Estimates for ideal, clean interfaces

crystal; functional; remark; W_sep [J/m2]
Ag2F(10-10) on top of HfGe2(010); estimated r2SCAN+rVV10; -; 2.44
TiSi(110) on top of CdAs2O6(10-10); estimated r2SCAN+rVV10; this method failed a lab check: work of separation; 3.3
Fm-3m Ar(110) on F-43m TmNiSb(110); estimated r2SCAN+rVV10; -; 0.24
rock-salt NbN(100) on top of TiSb2(101); estimated r2SCAN+rVV10; -; 1.4
Pm-3m VRh3(110) on P63/mmc Sr(10-10); estimated r2SCAN+rVV10; -; 2.87
TmMg(110) on top of V3Sn(100); estimated r2SCAN+rVV10; -; 2.78
Sr3SnO(110) on top of Ac(111); estimated r2SCAN+rVV10; -; 0.74
CrSb(10-10) on top of KErS2(10-14); estimated r2SCAN+rVV10; this method failed a lab check: work of separation; 0.51
C2/c SrSiO3(10-1) on P-3m1 SnS2(0001); estimated r2SCAN+rVV10; -; 0.23
SrHg(110) on top of NbGe2(10-10); estimated r2SCAN+rVV10; -; 1.91
P63/mmc Zr(10-10) on P63/mmc CrSb(0001); estimated r2SCAN+rVV10; -; 3
Ni(111) on top of Nb5Si3(110); estimated r2SCAN+rVV10; -; 4.15